Machine-learning estimates, not calculations

P4/mmm CuAu(110) on P4/nmm PrOI(001) by ML-estimated r²SCAN+rVV10 (remark: this method failed a lab check: work of separation) → work of separation (WoS) 0.4 J/m²
rhombohedral B(101̄1)/SiO₂(101) [P4₁2₁2] stack by ML-estimated r²SCAN+rVV10 → work of separation (WoS) 3.4 J/m²
Y(0001)/rhombohedral oxyfluoride-structured YOF(0001) interface by ML-estimated r²SCAN+rVV10 (remark: this method failed a lab check: a work of adhesion's change between two substrates) → interfacial cleavage energy 0.85 J/m²
fcc Co(111)/rhombohedral BaGeF₆(011̄2) stack by ML-estimated r²SCAN+rVV10 (remark: this method failed a lab check: work of separation) → work of separation (WoS) 0.51 J/m²